According to ML-r2SCAN+rVV10 with HSE06 band edges, a film of Cu3Au-type NbIr3 (110) on rhombohedral RbTmS2 (0001), fit 2 (remark: this method failed a lab check; 4f levels left out) has a Schottky barrier to the conduction band of 2.9 eV.
According to ML-r2SCAN on a learned potential's paths, migration of the La vacancy in Ga3Pr2LaO9 in #185 (ion charge: 3, path: the easiest) has a migration barrier of 2.8 eV.
At the ML-r²SCAN level, a dilute Al impurity in platinum shows an E_sol relative to the pure solute element of -3.0 eV.
According to ML-HSE06 with spin–orbit coupling, the Hg0.625Zn0.375S/Cd0.25Mg0.75S heterojunction grown on GaAs(001) (remark: this method failed a lab check) has a conduction band offset (second layer relative to the first layer) of 1.4 eV.